Calculated results with some random noise added

approximate HSE06 predicts that the Al_Si-H_i complex in hafnon (HfSiO4) has a E_B (neutral) of 6.12 eV.
approximate HSE06 gives the first-neighbour pair formed by the F-on-O substitution and the Y vacancy in bixbyite Y2O3 (remark: the host may rearrange around F_O–v_Y(+1)) a E(+1/-2) − E_VBM of 1.68 eV.
approximate HSE06 gives substitutional C on the N site and a single N vacancy side by side in Si2N2O (Cmc21) (remark: C_N–v_N(+1) can rearrange into a lower defect; C_N–v_N can rearrange into a lower defect; v_N can rearrange into a lower defect) a binding energy of the pair in charge state +1 of 0.52 eV.
approximate HSE06 gives the +3 state of B on interstitial sites in InGaZnO4 (ordered crystalline) an activation energy for migration (along [0 1 0]) of 1.55 eV.
approximate HSE06 predicts that the Ge_Si-Cr_i complex in diamond cubic Si has a binding energy (positive if they attract) (Ge_Si(0) + Cr_i(+1) → Ge_Si–Cr_i(+1)) of 0.31 eV.
approximate HSE06 gives Mg on In's site next to Zn on In's site in c-In2O3 a neutral-state association energy of 1.78 eV.
approximate HSE06 predicts that an Al_Ti substitution paired with a missing O atom in anatase TiO2 has an equilibrium binding energy at the conduction band's bottom of 0.26 eV.
approximate HSE06 predicts that a complex of the Sc_Hf substitutional defect and La at a site normally held by Zr at nearest-neighbour separation in Hf0.5Zr0.5O2 in hafnia's polar orthorhombic form, with Hf and Zr in alternate (001) planes has a charge-neutral pair binding energy of 1.24 eV.